At the ML-r²SCAN+rVV10 with HSE06 band edges level, cubic TaC (100) on a rhombohedral MgAl2Se4 (0001) substrate (remark: this method failed a lab check) shows an electron Schottky barrier of 0.02 eV.